ML estimates for known or invented materials (not calculations):

ML-HSE06+SOC run on InxAl1−xP (x = 0.6875)/Cd0.0625Mg0.9375S0.75Te0.25, strained to InP (001) (remark: this method failed a lab check) finished: valence band offset ΔEv (positive if lower in the second layer) = 0.7 eV
ML-HSE06+SOC run on InAs1−xPx (x = 0.5625)/GaAs1−xSbx (x = 0.125), strained to AlP (110) (remark: this method failed a lab check) finished: valence band offset ΔEv (positive if lower in the second layer) = -0.1 eV
ML-HSE06+SOC run on Si0.875Sn0.125/GaAs on Ge(110) (remark: this method failed a lab check) finished: valence band offset ΔEv (positive if lower in the second layer) = 0.2 eV
ML-HSE06+SOC run on Hg0.25Zn0.4375Mg0.3125S0.0625Se0.5625Te0.375/InP, strained to GaAs (001) (remark: this method failed a lab check) finished: valence band offset ΔEv (positive if lower in the second layer) = 0.2 eV
ML-HSE06+SOC run on GaAs/Zn0.8125Cd0.1875S0.1875Se0.8125, strained to GaAs (001) (remark: this method failed a lab check) finished: valence band offset ΔEv (positive if lower in the second layer) = 0.9 eV
ML-HSE06+SOC run on Al0.3125Ga0.6875As0.625Sb0.375/AlAs1−xSbx (x = 0.125), strained to GaSb (001) (remark: this method failed a lab check) finished: valence band offset ΔEv (positive if lower in the second layer) = 0.4 eV
ML-HSE06+SOC run on Ge/Ge, strained to Mn (001) (remark: this method failed a lab check) finished: valence band offset ΔEv (positive if lower in the second layer) = 0.0 eV
ML-HSE06+SOC run on AlSb/In0.125Al0.0625Ga0.8125Sb, strained to InP (001) (remark: this method failed a lab check) finished: valence band offset ΔEv (positive if lower in the second layer) = -0.5 eV
ML-HSE06+SOC run on AlAs1−xPx (x = 0.9375)/GaAs, strained to GaP (001) (remark: this method failed a lab check) finished: valence band offset ΔEv (positive if lower in the second layer) = -1.3 eV
ML-HSE06+SOC run on AlxGa1−xAs (x = 0.5)/Si1−xGex (x = 0.375), strained to GaAs (110) (remark: this method failed a lab check) finished: valence band offset ΔEv (positive if lower in the second layer) = -0.5 eV
ML-HSE06+SOC run on Ge/Si0.15625Ge0.75Sn0.09375 on GaAs(110) (remark: this method failed a lab check) finished: valence band offset ΔEv (positive if lower in the second layer) = -0.1 eV
ML-HSE06+SOC run on GaAs1−xSbx (x = 0.75)/InP, strained to InP (001) (remark: this method failed a lab check) finished: valence band offset ΔEv (positive if lower in the second layer) = 1.1 eV